Machine-learning estimates, not calculations

compound, theory, remark, interfacial work of separation [J/m^2]
Mo5Si3(100) [I4/mcm] deposited on V(110) [Im-3m], ML-predicted r2SCAN+rVV10, -, 5.09
P21/m Ir4Si5(001) on P63/mmc Zn(0001), ML-predicted r2SCAN+rVV10, -, 2.26
ZnS(0001)A [P63mc] [4H polytype] deposited on Sm2O2S(0001) [P-3m1], ML-predicted r2SCAN+rVV10, -, 0.74
LiF(100) [Fm-3m] deposited on TlInS2(10-12) [P63/mmc], ML-predicted r2SCAN+rVV10, -, 0.22
Pm-3m TmIn3(111) on Fm-3m Al(111), ML-predicted r2SCAN+rVV10, -, 1.6
RuAl(100) [Pm-3m] deposited on LaPt2(100) [Fd-3m], ML-predicted r2SCAN+rVV10, -, 3.62
SrZrO3(110) [Pm-3m] deposited on BaSrTi2O6(100) [I4mm] [perovskite (110)], ML-predicted r2SCAN+rVV10, -, 2.9
MgF2(101) [P42/mnm] deposited on NaMgF3(001) [Pnma], ML-predicted r2SCAN+rVV10, -, 0.73
K2SnCl6(110) [Fm-3m] deposited on Ca3SnO(110) [Pm-3m], ML-predicted r2SCAN+rVV10, -, 1.38
LiZn(110) [Fd-3m] deposited on Na(100) [Im-3m], ML-predicted r2SCAN+rVV10, -, 0.84
P-31c Ti3O(0001) on Im-3m W(110), ML-predicted r2SCAN+rVV10, -, 5.94
Pm-3m SrHg(111) on P63mc MoN(11-20), ML-predicted r2SCAN+rVV10, -, 2.24
P-31m Ta2N(11-2-1) on P42/nmc ZrO2(001), ML-predicted r2SCAN+rVV10, this method failed a lab check: work of separation, 2.12
W(111) [Im-3m] deposited on KLaO2(0001) [R-3m], ML-predicted r2SCAN+rVV10, this method failed a lab check: work of separation, 0.42
Fm-3m NbN(100) on Fm-3m Rb2S(110), ML-predicted r2SCAN+rVV10, this method failed a lab check: work of separation, 0.66
Pm-3m LuMg(110) on R-3m BaSiF6(11-20), ML-predicted r2SCAN+rVV10, this method failed a lab check: work of separation, 0.71